# Learned estimates of DFT results for known or invented materials (not simulated directly)

ML-r2SCAN run on Sr7CaPd2O12 (space group R32, no. 155), T = 300 K finished: isotopically pure lattice thermal conductivity = 4 W/(m K)